Surrogate-model predictions

{"compound": "rhombohedral Al2O3 (alumina)", "space_group": "R-3c, no. 167", "system": "V_Al-mediated Ta_Al diffusion, corundum, singly negative", "method": "ML-estimated DFT-r2SCAN", "migration barrier [eV]": 2.75}
{"compound": "cubic SiC (silicon carbide)", "space_group": "F-43m, no. 216", "system": "V_C-mediated Cl_C diffusion, 3C, singly positive", "method": "ML-predicted DFT-HSE06", "migration barrier [eV]": 4.26}